Output of a DFT surrogate for real and hypothetical materials

Calculations on Ca3Fe2Co4Sn6 (P-3m1) with ML-HSE06 yield an estimated fundamental gap including spin–orbit effects of 0.0 eV. With ML-r2SCAN, we obtain for SrBeO2 (No. 152) an estimated direct-gap volume deformation potential aV of -5.4 eV. Calculations on YTi4Ag5 (No. 123) with ML-r2SCAN (remark: probably metallic, and in good metals electrons carry most of the heat) yield a minimum lattice thermal conductivity κ_min of 0.72 W/(m·K). Calculations on La4SN (No. 74) with ML-r2SCAN yield an elastic modulus c66 of 18 GPa.